non-crystalline Ga₂₄Ge₃₄Te₂₈S₁₄ (at.%) by ML-r2SCAN (remark: a learned potential made the glass) → static relative permittivity 19
Sr₃Au₃Al₂ (#63), (041)-oriented surface by ML-r2SCAN → work function 2.5 eV